These calculated values have been blurred a little, so none is exact.

At the approximate hybrid DFT (HSE06) level, the valence-band offset (GaAs minus Ge) for the interface of GaAs on Ge(001) is about -0.6 eV.
In the case of the AlN/GaN(0001) interface, the valence-band offset (AlN minus GaN) from approximate DFT (r2SCAN) is -0.5 eV.
In the approximate hybrid DFT (HSE06) description of the AlN/GaN(0001) interface, the valence-band offset (AlN minus GaN) is -0.5 eV.
With the approximate DFT (r2SCAN) functional, the valence-band offset (GaAs minus Ge) for the heterojunction formed by GaAs on (001)-oriented Ge works out to about -0.86 eV.
The approximate DFT (r2SCAN) prediction for the valence-band offset (Si0.5Ge0.5 minus Si) of the heterojunction formed by Si0.5Ge0.5 on (110)-oriented Si (remark: the alloy is an ordered stand-in) is about 0.3 eV.
